These calculated values have been blurred a little, so none is exact

1. HfZrO4 [Pc], one N atom in place of a host O atom next to the Mg_Hf substitutional defect, an ordered alloy: approximate HSE06 (remark: the host may rearrange around Mg_Hf–N_O(0)) location of ε(+2/0) above the valence band edge 2.18 eV
2. zinc-blende GaAs [F-43m], complex of Cu on the Ga sublattice and one As atom in place of a host Ga atom at nearest-neighbour separation: approximate HSE06 0/-1 level relative to the VBM 0.96 eV
3. 4H-SiC, nearest-neighbor pair of interstitial C and substitutional As on the Si sublattice: approximate HSE06 +1/0 level relative to the VBM 1.87 eV
4. hexagonal La2O3, nearest-neighbour configuration of the H interstitial and the Hf-on-La substitution: approximate HSE06 (remark: a level of Hf_La–H_i(-1) may be missing) 0/-1 charge-state transition energy above the VBM 5.22 eV
5. rutile GeO2 [P42/mnm], Al on the Ge site next to a Ga atom occupying a Ge site: approximate HSE06 transition level above valence band (0/-1) 0.02 eV
6. α-Al2O3, complex of C at an O site and a H interstitial: approximate HSE06 0/-1 ionization level above the VBM 3.62 eV
7. monoclinic ZrO2, complex of substitutional Al on the Zr sublattice and Sr at a Zr site: approximate HSE06 (remark: the host may rearrange around Al_Zr–Sr_Zr(0); the host may rearrange around Al_Zr–Sr_Zr(-1)) 0/-1 thermodynamic level (from VBM) 0.67 eV